| Crystal | Space group | System | Theory | Remark | Result |
|---|---|---|---|---|---|
| PbHf4Sr3S12 | P2_12_12_1, orthorhombic | - | ML-r2SCAN | - | electronic contribution to the dielectric constant from r2SCAN 7.43 |
| tungsten tin oxide glass (W0.72Sn0.28O2.72) | - | - | ML-r2SCAN+rVV10 | a learned potential made the glass | elastic modulus 47.0 GPa |
| ZnCu2Au3 | P-3m1, trigonal | - | ML-r2SCAN | - | bare plasma frequency ω_pl 8.51 eV |
| V/AlGaN2 (000-1) | - | - | ML-r2SCAN with HSE06 band edges | this method failed a lab check | E_c − E_F at the interface 1.44 eV |
| Ba2SrHf2O7 | I4/mmm | - | ML-r2SCAN | - | static ε_r 39.8 |
| SnGeSbP | P4mm, tetragonal | (001) surface | ML-r2SCAN+rVV10 | - | WF 4.48 eV |
| amorphous SiO2/HfO2 with a mixed-oxide dipole layer (75% Zr, 25% La) | - | - | ML-r2SCAN | a learned potential made the glass; this method failed a lab check; the HfO2 is largely crystalline | threshold voltage shift -0.257 V |
| CaSn8 | P-3m1 | Ca and Sn on each other's sites, charge: 0 | ML-r2SCAN | - | ΔE for site exchange of a nearby atom pair 1.13 eV |
| NbPd2 | Immm | (210) surface | ML-r2SCAN | - | WF 4.55 eV |
| Bi(0001) on MgSiN2(100) (β-NaFeO2 structure) | - | - | ML-r2SCAN+rVV10 | this method failed a lab check | separation work 0.62 J m-2 |
| FeAs2O7 | P-1, triclinic | - | ML-r2SCAN+U | without LO-TO splitting | top zone-centre optical mode 939 cm^-1 |
| Al33.4La10O39.6N17 glass | - | - | ML-r2SCAN | a learned potential made the glass | ε(0) 13.7 |
| interface of CdS with ZnTe, coherently strained to (110)-oriented CdTe | - | - | ML-HSE06 + SOC | this method failed a lab check | conduction band discontinuity ΔE_c (positive if higher in ZnTe) 1.10 eV |
| Ho2Ti2O7 | Cmc21 | - | ML-HSE06 | 4f levels left out | estimated band gap E_g 4.71 eV |
| BaMgSi3 | Cmcm | - | ML-r2SCAN | - | bare plasma frequency ω_pl 4.11 eV |
| Y6CoAu2 | P21/c | - | ML-r2SCAN | - | elastic shear modulus 19.5 GPa |
| Au3GdO6 | I4_1/a, tetragonal | - | ML-r2SCAN | without LO-TO splitting | top zone-centre optical mode 675 cm^-1 |
| interface of Si0.625Ge0.375 with Si0.3125Ge0.6875, coherently strained to (001)-oriented Hf0.5Sn0.5 | - | - | ML-HSE06 + SOC | this method failed a lab check | valence band discontinuity ΔE_v (positive if higher in Si0.625Ge0.375) -0.13 eV |
| NaAcFeWO6 | P21 | - | ML-r2SCAN+U | without LO-TO splitting | top zone-centre optical mode 830 cm^-1 |
| PdBeTe | Cmcm, orthorhombic | - | ML-r2SCAN+rVV10 | - | bulk elastic modulus 45.4 GPa |
| Se-In glass (26 at.% In, balance Se) | - | - | ML-r2SCAN+rVV10 | a learned potential made the glass | dens. 5.11 g/cm^3 |
| HfBe/a-Al2O3 stack | - | - | ML-r2SCAN | a learned potential made the glass; this method failed a lab check | effective workfunction Φ_eff 3.67 eV |
| Li2BeGa2O5 | Cmc21 | - | ML-HSE06 | - | estimated band gap E_g 5.19 eV |
| crystalline NbScN2/a-ZrO2 stack | - | - | ML-r2SCAN | a learned potential made the glass | unrelaxed work of separation 2.20 J m-2 |
| Al2GaAs3 | Pmn2_1, orthorhombic | (110) surface | ML-RPBE | - | RPBE ΔE_ads(*S) -0.02 eV |
| A15 wolfram | - | dilute Al solute | ML-r2SCAN | - | E_sol relative to the pure solute element 0.01 eV |
| Cu3CaO4 | Cmmm, orthorhombic | (010) surface | ML-r2SCAN+U+rVV10 | - | ionisation energy 4.80 eV |
| interface of In0.5625Ga0.4375Sb with In0.5625Al0.4375Sb, coherently strained to (001)-oriented GaSb | - | - | ML-HSE06 + SOC | this method failed a lab check | conduction band discontinuity ΔE_c (positive if higher in In0.5625Al0.4375Sb) 0.47 eV |
| Ca2CoSe3O9 | Pm, monoclinic | - | ML-r2SCAN+U and HSE06 | - | static ε_r 8.0 |
| silver orthothiophosphate | Pmn2_1, orthorhombic | migration of the Ag vacancy, ion charge: 1, path: the easiest | ML-HSE06 on a learned potential's paths | - | activation energy for migration 0.28 eV |
| Mn3NaO8 | C2/m, monoclinic | (112) surface, from the bulk band edges | ML-HSE06 | - | ionisation energy 8.28 eV |
| Al0.625Ga0.375N/In0.125Al0.75Ga0.125N on InN(0001) | - | - | ML-HSE06 + SOC | this method failed a lab check | conduction band discontinuity ΔE_c (positive if higher in In0.125Al0.75Ga0.125N) -0.06 eV |